Estimates from a network trained on simulations for materials that may not exist

According to ML-r2SCAN+rVV10, Ra4Pt2HfTiO12 (space group Pm) has an estimated Eg of 1.73 eV.
At the ML-r2SCAN level, C15Os3O14 (space group Cm) shows an estimated Eg of 2.57 eV.
At the ML-r2SCAN+rVV10 level, Li6VO5Cl (space group F-43m) shows an estimated Eg of 4.00 eV.
According to ML-r2SCAN+U+rVV10, Ga2CdI8 (space group C2/m) has an estimated Eg of 2.16 eV.
At the ML-r2SCAN level, Ba5PbN4 (space group P63/mmc) shows an estimated Eg of 0.54 eV.
According to ML-r2SCAN, VCoHg2 (space group I-4m2) has an estimated Eg of 0.00 eV.
According to ML-r2SCAN+D4, V6HfSe14 (space group P213) has an estimated Eg of 0.00 eV.
According to ML-r2SCAN, Y2RhAu (space group P4/mmm) has an estimated Eg of 0.00 eV.
At the ML-r2SCAN level, ZrTi2Si (space group P42/n) shows an estimated Eg of 0.00 eV.
According to ML-r2SCAN+rVV10, Sr9Y3Pd4S15 (space group R-3m) has an estimated Eg of 0.00 eV.
According to ML-r2SCAN+D4, CaLa2Al (space group P4/mmm) has an estimated Eg of 0.00 eV.
At the ML-r2SCAN level, Sr8CuZn2 (space group Immm) shows an estimated Eg of 0.00 eV.
According to ML-r2SCAN, Ni2ZnO3 (space group Imm2) has an estimated Eg of 0.75 eV.
According to ML-r2SCAN, KVSiO5 (space group C2/c) has an estimated Eg of 2.02 eV.
According to ML-r2SCAN, Sc3MgRh (space group C2/m) has an estimated Eg of 0.00 eV.
According to ML-r2SCAN, SrGaVO5 (space group C2/c) has an estimated Eg of 2.61 eV.